ML-DFT-r2SCAN gives Zr3Ni3Ge2Ru [Amm2] a free-carrier plasma frequency of 2.8 eV.
ML-DFT-r2SCAN predicts that Th7Mo2O16 [I4/mmm] has a mh of 3 m_0.
ML-DFT-r2SCAN predicts that Nb2Mo13 [Fmmm] has a free-carrier plasma frequency of 7.3 eV.
ML-DFT-r2SCAN gives the Ba impurity in Ru at T = 450 K a Gibbs energy of GB segregation of -1.9 eV.
ML-r2SCAN+rVV10 gives BaLa5AlAgWO4 [P4mm] a shear modulus of elasticity of 35 GPa.
ML-r2SCAN+rVV10 predicts that amorphous tantalum hafnium scandium magnesium oxide (Ta0.74Hf0.15Sc0.06Mg0.05O2.29) (remark: a learned potential made the glass) has a Young's modulus of elasticity of 102 GPa.
an ML model of a learned potential gives amorphous Sb59Sr41 oxynitride with 38% N a specific mass of 4.7 g/cc.
ML-DFT-r2SCAN predicts that Ta4AuC2 [Pmm2] has a ΔHf of -0.5 eV per atom.
ML-r2SCAN+rVV10 predicts that Fm-3m TaC(100) on Pnma BaCu2Se2(101) (remark: this method failed a lab check) has a work of interfacial separation of 1.1 J/m2.
ML-r2SCAN+U predicts that LiMg7GeV15O32 [R32] (at 300 K) has a monoisotopic lattice thermal conductivity of 15 W m⁻¹ K⁻¹.
ML-GW (G0W0@r2SCAN) predicts that Gd2BeSiO6 [Cm] has a predicted electronic band gap of 7.3 eV.
ML-r2SCAN+rVV10 gives Ca2Sn(101) on a BiGaO3(001) substrate (remark: this method failed a lab check) a work of interfacial separation of 1.8 J/m2.
ML-r2SCAN+rVV10 gives SrZnF4(101) on a NaErS2(0001) substrate (remark: this method failed a lab check) a work of interfacial separation of 1.1 J/m2.
ML-r2SCAN+U predicts that Ba6Nd2YMo3O18 [C2/m] has a bulk elastic modulus of 133 GPa.
ML-r2SCAN+rVV10 predicts that C15H12Ag2N4O6S [P-1] has a ΔHf of -0.2 eV per atom.
ML-DFT-r2SCAN predicts that amorphous SiO2/HfO2 with an oxide layer of 75% Ga and 25% Na (remark: a learned potential made the glass; this method failed a lab check; the HfO2 is largely crystalline) has a threshold-voltage change (ΔVTH) of -0.48 V.
ML-r2SCAN+rVV10 with HSE06 band edges predicts that the LaPd3(111)/CuScS2(11-20) contact (remark: this method failed a lab check) has an electron Schottky barrier of 0.7 eV.
ML-DFT-r2SCAN gives PrHf2F11 [Cmcm] a static εr of 8.
ML-DFT-r2SCAN gives amorphous silicon strontium aluminum oxide (Si0.65Sr0.26Al0.09O1.695) (remark: a learned potential made the glass) a formation energy of -3.1 eV per atom.
ML-r2SCAN+U gives Ni2Sn3O8 [R-3m] a mh of 4 m_0.
ML-DFT-r2SCAN predicts that the (012) surface of Na3Pd2AuSe4S [Pmmm] (from the bulk band edges) has a VBM depth below vacuum of 5.1 eV.
ML-r2SCAN, quasi-harmonic to first order gives KNa4Sr4V4O16F [I-4] a mean linear thermal expansion coefficient at 300 K from r2SCAN of 17 10⁻⁶/K.
ML-r2SCAN+rVV10 gives a-Te-Sn-Ge-Sb (12 at.% Sn, 8 at.% Ge and 7 at.% Sb, balance Te) (remark: a learned potential made the glass) a formation energy of 0.0 eV per atom.
ML-r2SCAN+rVV10 gives VP(10-10) on a polar orthorhombic ZrO2(100) substrate, coincidence cell 2 (remark: this method failed a lab check) a work of interfacial separation of 1.1 J/m2.